La₃CdO₆ (lanthanum cadmium oxide) (P1̄) was studied in ML-r2SCAN+U, with HSE06's ε∞, where its static permittivity equals 18.6.

MgBeS₂ (magnesium beryllium sulfide) (Cm) was studied in ML-r2SCAN and r2SCAN+rVV10, where its static permittivity equals 7.0.

Within ML-r2SCAN+U and HSE06, Ni₄GeRuO₈ (P2₁3) is found to have a static permittivity of 10.1.

Within ML-r2SCAN and r2SCAN+rVV10, HgAu₂GeSeS₃ (Imm2) is found to have a static permittivity of 12.4.